Predictions of a model fitted to DFT for possibly hypothetical materials:

PtPdCo (I4mm) by ML-DFT-r2SCAN → modulus of rigidity (G) 84 GPa
ScInB2 (P4/mmm) by ML-r2SCAN+rVV10 → modulus of rigidity (G) 71 GPa
AlIr₂NbSr (I4̄m2) by ML-DFT-r2SCAN → modulus of rigidity (G) 35.6 GPa
ScY₂Na₃Te₆ (Ama2) by ML-r2SCAN+rVV10 → modulus of rigidity (G) 21.1 GPa
Nb5Zn3 (I4/mcm) by ML-DFT-r2SCAN → modulus of rigidity (G) 66 GPa
CoAlAcB₂O₇ (P1̄) by ML-r2SCAN+U → modulus of rigidity (G) 63 GPa
Ta₆Mn₄Co₂Te₁₂RhS₁₂ (I4̄m2) by ML-r2SCAN+rVV10 → modulus of rigidity (G) 19.7 GPa
Nb₂MnSe₄ (C2/m) by ML-DFT-r2SCAN → modulus of rigidity (G) 42.1 GPa